Estimates for ideal, clean interfaces

tetragonal FePd(001) covered by tetragonal FePt(100); ML-r²SCAN+rVV10; work of separation: 5.48 J m⁻²
trigonal CaMg2N2(0001) covered by cubic SrMg(111); ML-r²SCAN+rVV10 (remark: this method failed a lab check: work of separation); work of separation: 1.02 J m⁻²
I4/mmm Sr2TiO4(001) on C2/m PaOBr3(10-1); ML-r²SCAN+rVV10; work of separation: 0.27 J m⁻²
hexagonal Ta4AlC3(0001) covered by rhombohedral PdCoO2(01-12); ML-r²SCAN+rVV10; work of separation: 3.87 J m⁻²
Na(110) deposited on Zr-ended 211 MAX-structured Zr2SnC(0001); ML-r²SCAN+rVV10 (remark: this method has passed no lab check, and failed one on pairs that react); work of separation: 1.26 J m⁻²
β-ZrMo2O8(20-1) covered by monoclinic Ni3Sn4(20-1); ML-r²SCAN+rVV10 (remark: this method failed a lab check: work of separation); work of separation: 0.71 J m⁻²
orthorhombic FeP2(101) covered by cubic MgAl2O4(100); ML-r²SCAN+rVV10; work of separation: 1.74 J m⁻²
rhombohedral NaInSe2(10-11) covered by cubic FeCo(110); ML-r²SCAN+rVV10 (remark: this method failed a lab check: work of separation); work of separation: 1.69 J m⁻²
C2/m Ta2Te3(20-1) on P-6m2 WC(10-11); ML-r²SCAN+rVV10; work of separation: 1.34 J m⁻²
fcc Ag(111) covered by tetragonal Nb4O5(100); ML-r²SCAN+rVV10; work of separation: 1.95 J m⁻²
Pd(001) deposited on rock salt-structured TiC(001); ML-r²SCAN+rVV10 (remark: this method has passed no lab check, and failed one on pairs that react); work of separation: 2.92 J m⁻²
orthorhombic RuB2(100) covered by orthorhombic FeAl3Si2(100); ML-r²SCAN+rVV10; work of separation: 2.98 J m⁻²
cubic Ir3Ge7(110) covered by orthorhombic CaAg(111); ML-r²SCAN+rVV10; work of separation: 2.08 J m⁻²
tetragonal ZrAl3(001) covered by orthorhombic Ti3B4(001); ML-r²SCAN+rVV10; work of separation: 2.78 J m⁻²
Pm-3m SrTl(110) on Cmcm Fe3Al2Si4(010); ML-r²SCAN+rVV10; work of separation: 1.98 J m⁻²
cubic Si(110) covered by tetragonal MnIr(112); ML-r²SCAN+rVV10 (remark: this method failed a lab check: work of separation); work of separation: 3.93 J m⁻²